Neither calculated nor measured, every value below is a machine-learned model's estimate of what the named method would find. Some random noise has been added.

In this work, the work of separation after relaxation for an interface holding 6.2 atoms/nm² of sulfur between W(110) and LaAlO₃(112̄0) (remark: this method failed a lab check: a work of adhesion's change between two substrates) at the ML-r2SCAN+rVV10 level is about 0.4 J m-2.
Here the energy of segregation (dopant at the optimal interface site minus dopant in the semiconductor) for an extra chromium atom between lattice sites where Mo₃Si meets Si(110) (remark: an idealized interface) is given by ML-DFT (r2SCAN) as -2.3 eV.
ML-DFT (r2SCAN) predicts the dopant segregation energy (best interface site relative to the semiconductor interior, negative if the interface is preferred) for the zirconium interstitial at the interface of SiGe(110) with an overlayer of CoSi₂ (fluorite type) (remark: an idealized interface) to be -2.9 eV.
ML-DFT (r2SCAN) puts the relaxed separation energy per unit area for the interface between Sr(111) and Al-terminated V₂AlC(0001) containing 1.29 ML of oxygen (remark: not checked against measurements) at 0.56 J m-2.
The ML-DFT (r2SCAN) prediction for the work of adhesion (energy per area to part the interface into relaxed surfaces, leaving the impurity where the energy is lower) of α-silicon nitride-type Si₃N₄(0001) covered first with 5.8 atoms/nm² of fluorine and then with Rh(111) (remark: not checked against measurements) is 0.1 J m-2.
In ML-DFT (r2SCAN), the segregation energy per atom (most stable interface position minus a position inside the semiconductor) associated with YGe (CrB type) on SiGe(001) with a single tantalum interstitial at the interface (remark: an idealized interface) is -2.3 eV.
The E_bind (positive means attraction) for neutral pair from neutral constituents obtained with ML-hybrid DFT (HSE06) for the Na-Bi pair (NaSi–BiSi) in Si-I is 2.4 eV.
ML-hybrid DFT (HSE06) puts the binding energy (positive if they attract) (between neutral defects) for the boron–ruthenium complex (B_Si–Ruᵢ) in Si-I at 1.88 eV.
If ML-hybrid DFT (HSE06) is used for the O$_\text{N}$–Nb$_\text{B}$ pair in c-BN, the resulting binding energy (positive if they attract) (between neutral defects) is 1.2 eV.
The interfacial segregation energy for a single bismuth atom replacing Si at the interface that Si(001) forms with Ta₂Ni (remark: an idealized interface), according to ML-DFT (r2SCAN), is -0.7 eV.
The ML-hybrid DFT (HSE06) E_b (positive if bound) for neutral pair from neutral constituents for a Li–Pd defect pair (Li_i–Pd_Sr) in tetragonal O3SrTi (I4/mcm) is 2.8 eV.
We consider cobalt at an interstitial site bound to a vacancy with two As on neighbouring lattice sites in diamond cubic Si (Fd-3m), for which the ML-hybrid DFT (HSE06) trapping energy (energy released when the neutral cluster binds one more neutral interstitial) is about 3.4 eV.
Within ML-r2SCAN+rVV10, the work of adhesion (energy per area to part the interface into relaxed surfaces, leaving the impurity where the energy is lower) for the Sn(100)/TaSi₂(101̄1) boundary decorated with chromium at a coverage of 3/4 ML (remark: this method has passed no lab check, and failed one on pairs that react) comes to 2.3 J m-2.
The short answer is that the ML-r2SCAN+rVV10 relaxed work of adhesion for the interface between Pt₃Sn(111) and quartz-type SiO₂(0001) containing magnesium at a dose of 1.1e15 cm^-2 (remark: this method failed a lab check: a work of adhesion's change between two substrates) is 0.5 J m-2.
The ML-DFT (r2SCAN) value of the separation energy per unit area (after relaxation, impurity kept on the side that minimizes the energy) for the interface between Cu(111) and Hf-terminated HfB₂(0001) containing 2.6 atoms of hydrogen per square nanometre (remark: not checked against measurements) is about 3.5 J m-2.
The entry for an Al–Sr defect pair (Al<sub>Ge</sub>–Sr<sub>Ge</sub>) in diamond-cubic germanium (Fd-3m) records the ML-hybrid DFT (HSE06) pairing energy (positive if bound) for neutral defects as about 0.5 eV.
